Estimated by a model fitted to DFT

compound, functional, remark, interface separation energy [J/m²]
RbI(100)/Li2Se(111) stack, ML-estimated r2SCAN+rVV10, -, 0.24
Hf(10-11)/Ni(100) stack, ML-estimated r2SCAN+rVV10, -, 5.07
Re(10-10)/BaTe3(100) stack, ML-estimated r2SCAN+rVV10, this method failed a lab check: work of separation, 2.4
Cd(0001)/LaBr3(10-10) stack, ML-estimated r2SCAN+rVV10, this method failed a lab check: work of separation, 0.28